Learned estimates of DFT results for materials that may not exist.

[ML-r2SCAN+rVV10] CuAl (11-2)/ZnCl2 (110) (remark: this method failed a lab check): work of separation = 0.81 J/m^2
[ML-DD-RSH-CAM] MgV2Mo2S8 [Imm2, #44], Pd_S defect (remark: further charges may be stable): (0/-1) CTL above the VBM = 1.05 eV
[ML-HSE06] GaTaO4 [Pnc2, #30]: optical permittivity ε_opt = 4.36
[ML-HSE06] Ti5C8 [Cm]: predicted E_gap = 0.00 eV